Machine-learning estimates.

ScAlAg (space group Imma) | ML-DFT (r2SCAN) | minimum unscreened plasma energy over polarizations: 4.17 eV
TaCoAgAl (space group F-43m) | ML-DFT (r2SCAN) | max. thickness-shear k²: 1.9 %
Sn(100) bonded to MgO(001) | ML-r2SCAN+rVV10 (remark: this method failed a lab check) | work of adhesion W_ad (at most 2γ_metal): 0.430 J m-2
Au8Sn2Cu (space group C2/m) | ML-DFT (r2SCAN) | ρλ: 13.9 ×10⁻¹⁶ Ω m²
TiC on β-Ga2O3(001) | ML-r2SCAN with HSE06 band edges (remark: this method failed a lab check) | p-type barrier height: 4.24 eV
CsCa3CuO4 (space group P21), O interstitial (O_{i}), growth conditions most conducive to defect formation | ML-r2SCAN with HSE06 band edges (remark: further charges may be stable) | formation energy in the +1 charge state with the Fermi level at the valence band maximum: 0.89 eV
AgAlTeS (space group I212121) | ML-r2SCAN+rVV10 | energy separation ΔE to the next valence band: 0.131 eV
BaSr2LaFeO6 (space group P-1), at a temperature of 300 K | ML-DFT (r2SCAN) | percentage contribution of tunneling to thermal conductivity: 30.4
Y3HfCu4 (space group P4/mmm) | ML-DFT (r2SCAN) | Young's modulus E: 102 GPa
Sr5Ca2O8 (space group I4/mmm) | ML-r2SCAN shifted to the HSE06 gap | optical absorption edge at 1 μm⁻¹ (direct transitions only): 3.77 eV
Mg9Zr6In6Ni4 (space group P4/m) | ML-DFT (r2SCAN) | interband ε_2 at 0.75 eV: 47.4
HfMnPtAl (space group F-43m) | ML-DFT (r2SCAN) | degree of spin polarisation at the Fermi energy: -46 %